Surrogate-model predictions

Q: What does ML-HSE06 give for a complex of an extra K atom between lattice sites and the Cu_i defect at nearest-neighbour separation in 4H-SiC?
A: The neutral-state association energy is 1.46 eV.

Q: What does estimated r2SCAN give for interstitial Ta diffusion in ZrO2 (space group P42/nmc) (tetragonal, charge +3)?
A: The kinetic barrier to long-range diffusion is 2.02 eV.

Task: estimate the estimated HSE06 result for a single C atom replacing Zn directly beside N at a site normally held by O in B4 ZnO.
Answer: binding energy when E_F lies at the valence band's top 0.7 eV

Q: What does ML-estimated HSE06 give for C on O's site next to Mg on Si's site in HfSiO4 (space group I41/amd)?
A: The fixed-charge binding energy for C_O(+4) + Mg_Si(-2) → C_O–Mg_Si(+2) is 4.46 eV.

Q: What does ML-predicted HSE06 give for the Cl_As substitutional defect adjacent to the As_B substitutional defect in zinc-blende BAs?
A: The E_B (neutral) is 1.68 eV.

Q: What does ML-HSE06 give for an interstitial Cr atom in the first coordination shell of Cu at an interstitial site in silicon?
A: The binding energy for Cr_i(+1) + Cu_i(+1) → Cr_i–Cu_i(+2) is -0.09 eV.

Task: estimate the ML-HSE06 result for a complex of an interstitial Ni atom and the Li_i defect at nearest-neighbour separation in monoclinic HfO2 (space group P21/c) (remark: shallow levels aren't counted).
Answer: 0/-1 level relative to the VBM 5.23 eV

Q: What does ML-estimated HSE06 give for F on O's site next to Mn on Ti's site in rutile TiO2?
A: The pair binding energy (F_O(+1) + Mn_Ti(+1) → F_O–Mn_Ti(+2)) is -0.03 eV.

Task: estimate the ML-estimated HSE06 result for a complex of a vacancy on the Ga site and a Li interstitial in wurtzite GaN (space group P63mc) (remark: shallow levels aren't counted).
Answer: 0/-1 charge-state transition energy above the VBM 1.05 eV

Q: What does ML-HSE06 give for a nearest-neighbor pair of interstitial oxygen and an extra, interstitial copper atom in Hf0.5Zr0.5O2 in hafnia's polar orthorhombic form, with Hf and Zr in alternate (001) planes?
A: The binding energy for Cu_i(+1) + O_i(-2) → Cu_i–O_i(-1) is 0.69 eV.

Q: What does ML-estimated r2SCAN give for diffusing Ru interstitials, q = +1 in CdTe (zinc-blende)?
A: The long-range migration barrier is 0.62 eV.

Q: What does ML-HSE06 give for a vacancy on the Ge sublattice as a nearest neighbour of O substituting for Si in SiGe, ordered as zinc blende (the real alloy is random) (remark: shallow levels aren't counted)?
A: The -1/-2 thermodynamic level (from VBM) is 0.95 eV.

Task: estimate the surrogate HSE06 result for the first-neighbour pair formed by N substituting for O and the Zn-on-Si substitution in α-quartz SiO2.
Answer: binding energy (attraction positive) for N_O(-1) + Zn_Si(-2) → N_O–Zn_Si(-3) -1.99 eV

Q: What does ML-HSE06 give for the F_O substitutional defect in the first coordination shell of the Mo_Ge substitutional defect in tetragonal GeO2?
A: The binding energy for E_F pinned at the valence band's top is -0.85 eV.

Q: What does surrogate HSE06 give for a complex of carbon replacing a selenium atom and a selenium vacancy in bulk 2H-WSe2?
A: The binding energy (positive if they attract) (C_Se(-1) + v_Se(0) → C_Se–v_Se(-1)) is 0.73 eV.

Q: What does ML-predicted r2SCAN give for P migration by the interstitial mechanism in La2O3 (space group P-3m1) (hexagonal, charge +1)?
A: The migration barrier is 1.23 eV.

Q: What does surrogate HSE06 give for Ta substituting for Ca in the first coordination shell of a single In atom replacing Ca in cubic CaF2 (remark: shallow levels aren't counted)?
A: The thermodynamic charge transition level (-2/-3) from the valence band is 9.27 eV.

Task: estimate the ML-predicted HSE06 result for C substituting for Ge paired with Sb on the Ge sublattice at nearest-neighbour distance in germanium (remark: shallow levels aren't counted).
Answer: ε(0/-1) referenced to the valence band edge 0.67 eV

Task: estimate the estimated HSE06 result for a complex of Ga at an Al site and a C atom at an interstitial site in α-Al2O3 (space group R-3c).
Answer: equilibrium binding energy at mid-gap 0.22 eV

Q: What does estimated r2SCAN give for Au on interstitial sites with charge +2 in rhombohedral LiTaO3?
A: The energy barrier for diffusion (excluding formation) is 1.43 eV.

Task: estimate the surrogate HSE06 result for a complex of N substituting for As and the Sr_Ga substitutional defect at nearest-neighbour separation in zinc-blende GaAs (space group F-43m).
Answer: pair binding energy at total charge -1 0.94 eV

Task: estimate the estimated r2SCAN result for migration of interstitial bromine in ZnSe (space group F-43m) (zinc-blende, charge +1).
Answer: hopping barrier for long-range diffusion 0.63 eV

Task: estimate the estimated HSE06 result for the Y_Ga-Zr_Ga complex in β-Ga2O3.
Answer: binding energy for all-neutral constituents 0.07 eV

Q: What does ML-estimated r2SCAN give for Zr in interstitial configuration in the +1 charge state in diamond?
A: The migration energy is 2.48 eV.